Rough figures, taken from calculations and perturbed at random.

Approximate r2SCAN+rVV10 predicts the work of separation for a NbRh3 (111)/MgPSe3 (0001) junction (remark: this method failed a lab check: work of separation) to be 2.3 J/m².
For a Ca2Ge (001)/CdP2 (100) junction, the conduction offset (film less substrate) at the approximate r2SCAN+rVV10 with HSE06 band edges level of theory is about -0.11 eV.
In this work, the segregation energy from the bulk for In_Si at the a-Ti0.33Si0.67/Si contact (sample 1, plane 2, site 4, neighbours: 1 Ti, 4 Si) at the approximate r2SCAN (VASP, relaxed, spin orbit: False) level is -0.88 eV.
Our approximate HSE06 estimate of the binding energy (positive if they attract) (P_C(+1) + N_i(-1) → P_C–N_i(0)) for the P–N complex (P_C–N_i) in 4H-SiC (remark: N_i can rearrange into a lower defect) is about 0.78 eV.
The hole barrier obtained with approximate r2SCAN+rVV10 with HSE06 band edges for HfMo2 (111) on a BeO (0001)A substrate (remark: this method failed a lab check: a barrier's change between two metals on one substrate) is 4.8 eV.
Method: approximate HSE06; property: binding energy (positive if they attract) (between neutral defects); structure: the Mg–Sc complex (Mg_Ti–Sc_Ti) in tetragonal SrTiO3 (No. 140) (remark: sensitive to the host's soft mode; the perfect host can distort, which the reference lacks; Mg_Ti–Sc_Ti(0) has rearranged away from the named sites; the host may rearrange around Mg_Ti–Sc_Ti(0); the host may rearrange around Mg_Ti(0)); value: about 0.24 eV.
This section concerns PdTa on amorphous HfO2 (remark: a learned potential made the glass; doubtful), whose hole barrier in approximate r2SCAN with HSE06 band edges is about 4.57 eV.
The lowest energy found relative to the nearest pair (charge -2, 3.9 Å apart) for the B–C complex (B_Si–C_N) in sinoite (Si2N2O) (remark: B_Si–C_N can rearrange into a lower defect), according to approximate r2SCAN, is about -0.62 eV.
Approximate PBE0 binding energy (positive if they attract) (Zr_Sc(+1) + v_O(0) → Zr_Sc–v_O(+1)) for Zr on Sc's site next to a vacancy of O in cubic Sc2O3 (Ia-3): 0.39 eV.
The table lists the approximate dielectric-dependent hybrid + spin-orbit coupling electron barrier from the first layer into the second for the KNbO3/LaScxLu1−xO3 (x = 0.75) heterojunction, (001) orientation, at the in-plane lattice constant of KNbO3 (remark: this method failed a lab check: barrier for electrons) as about 3.3 eV.
Evaluating the hole barrier from the first layer into the second for Cd0.0625Mg0.9375S/Al0.1875Ga0.8125P0.5Sb0.5 on Ge(110) with approximate HSE06 + spin-orbit coupling gives about -3.1 eV.
We consider P replacing As at the interface between In0.5Al0.5As and the In0.5Ga0.5As(001) substrate (at a coverage of 0.72 × 10¹⁴ atoms cm⁻²), for which the approximate r2SCAN shift of the band offsets (In0.5Al0.5As less In0.5Ga0.5As) is 0.00 eV.
For the gallium dopant replacing silicon at site 1 of atomic plane 3 (coordinated by 4 Si) at the interface between silicon and amorphous Ti0.50Si0.50, sample 17, the shift of the electron barrier at the approximate HSE06 + spin-orbit coupling level of theory is about 0.5 eV.
Going by approximate r2SCAN, the segregation energy per defect for the Si-doped Ir Σ3(111) GB (substitution at the open site, 2-fold cell) should be about -0.4 eV.
